Surrogate-model predictions

Fm-3m Cu(110) on Pnma ThS2(001) / ML-estimated r2SCAN+rVV10 (remark: this method failed a lab check: work of separation) / ideal work of separation (W_sep): 1.63 J/m2
fcc Cu(110) deposited on trigonal BiPO4(0001) / ML-estimated r2SCAN+rVV10 (remark: this method failed a lab check: work of separation) / ideal work of separation (W_sep): 1.15 J/m2
tetragonal Hf3Ge2(110) deposited on orthorhombic ZrSi(001) / ML-estimated r2SCAN+rVV10 / ideal work of separation (W_sep): 3.99 J/m2
film of Au(001) on scheelite-structured BaWO4(101) / ML-estimated r2SCAN+rVV10 (remark: this method failed a lab check: a work of adhesion's change between two substrates) / separation work: 0.5 J/m2
R-3m UO2F2(0001) on P4/mbm RbAlF4(001) / ML-estimated r2SCAN+rVV10 / ideal work of separation (W_sep): 0.15 J/m2
P63/mmc TlInS2(10-12) on P63/mmc YSF(10-10) / ML-estimated r2SCAN+rVV10 / ideal work of separation (W_sep): 0.8 J/m2
cubic V3Sn(100) deposited on hexagonal TaB2(0001) / ML-estimated r2SCAN+rVV10 / ideal work of separation (W_sep): 4.37 J/m2
AlB2-type YSi2(10-11) deposited on tetragonal Fe2B(001) / ML-estimated r2SCAN+rVV10 / ideal work of separation (W_sep): 3.35 J/m2
orthorhombic BaPd(010) deposited on cubic MgAu(110) / ML-estimated r2SCAN+rVV10 / ideal work of separation (W_sep): 1.13 J/m2
hexagonal NbB2(10-11) deposited on hexagonal Re(0001) / ML-estimated r2SCAN+rVV10 / ideal work of separation (W_sep): 4.11 J/m2
P2/c ScNbO4(010) on Fm-3m Rb2PtCl6(100) / ML-estimated r2SCAN+rVV10 / ideal work of separation (W_sep): 0.33 J/m2
Bi(0001) on TaSi2(0001) (C40 structure) / ML-estimated r2SCAN+rVV10 (remark: this method has passed no lab check, and failed one on pairs that react) / separation work: 1.23 J/m2
hexagonal YCu5(10-10) deposited on orthorhombic Ni3B(001) / ML-estimated r2SCAN+rVV10 / ideal work of separation (W_sep): 3.86 J/m2
δ-Ni2Si(100) deposited on trigonal Tm2O2S(0001) / ML-estimated r2SCAN+rVV10 (remark: this method failed a lab check: work of separation) / ideal work of separation (W_sep): 1.63 J/m2
Pmmn Ag3Sn(021) on I4/mmm TiAl3(101) / ML-estimated r2SCAN+rVV10 / ideal work of separation (W_sep): 2.34 J/m2
Fm-3m ZrC(100) on Fm-3m ThP(100) / ML-estimated r2SCAN+rVV10 / ideal work of separation (W_sep): 1.3 J/m2
film of Ce(111) on TiO2(100) (rutile type) / ML-estimated r2SCAN+rVV10 (remark: this method failed a lab check: a work of adhesion's change between two substrates) / separation work: 2.3 J/m2
rock-salt NdSb(100) deposited on trigonal Tm2O2S(0001) / ML-estimated r2SCAN+rVV10 (remark: this method failed a lab check: work of separation) / ideal work of separation (W_sep): 1.13 J/m2
hexagonal Ti5Si3(10-10) deposited on C15 YPt2(100) / ML-estimated r2SCAN+rVV10 / ideal work of separation (W_sep): 3.58 J/m2
cubic LaMg(100) deposited on orthorhombic InGaN2(110) [wurtzite (10-10)] / ML-estimated r2SCAN+rVV10 (remark: this method failed a lab check: work of separation) / ideal work of separation (W_sep): 2.51 J/m2
GaSe(0001) [P6_3/mmc] deposited on hexagonal Si3N4(0001) / ML-estimated r2SCAN+rVV10 / ideal work of separation (W_sep): 0.45 J/m2
cubic DyH2(111) deposited on orthorhombic Ti6Ge5(010) / ML-estimated r2SCAN+rVV10 / ideal work of separation (W_sep): 1.99 J/m2
orthorhombic PtSi(101) deposited on tetragonal YB4(100) / ML-estimated r2SCAN+rVV10 / ideal work of separation (W_sep): 2.97 J/m2
fluorite CaF2(111) deposited on tetragonal Ca4As2O(001) / ML-estimated r2SCAN+rVV10 / ideal work of separation (W_sep): 0.55 J/m2